# A fitted model's guesses for known or invented materials (not calculations)

[ML-DFT-HSE06] chalcopyrite AgAlTe2, Al_{Te} (remark: further charges may be stable): (0/−1) thermodynamic transition level above the valence band edge = 1.04 eV
[ML-DFT-HSE06] Os2Ge3 (Pbcn), Al on Ge's site (remark: further charges may be stable): (0/−1) thermodynamic transition level above the valence band edge = 0.00 eV
[ML-r2SCAN with HSE06 band edges] Mg2O7V2 (P21/c, #14), N_{O} (remark: further charges may be stable): (0/−1) thermodynamic transition level above the valence band edge = 2.53 eV
[ML-r2SCAN with HSE06 band edges] Au3ScO6 (P-1), Ti on Sc's site (remark: further charges may be stable): (0/−1) thermodynamic transition level above the valence band edge = 2.27 eV